Estimated by a model fitted to DFT

[estimated r2SCAN+rVV10] Pnma SrNbO3(101) on Pm-3m YPd3(100): ideal work of separation = 2.66 J/m2
[estimated r2SCAN+rVV10] Fe(111) (Im-3m)/PbTe(111) (Fm-3m) (remark: this method failed a lab check: work of separation): ideal work of separation = 1.82 J/m2
[estimated r2SCAN+rVV10] W2C(101) (Pbcn)/TbVO4(100) (I41/amd) (remark: this method failed a lab check: work of separation): ideal work of separation = 2.15 J/m2
[estimated r2SCAN+rVV10] Ir(111) (Fm-3m)/LaMg3(111) (Fm-3m): ideal work of separation = 4.15 J/m2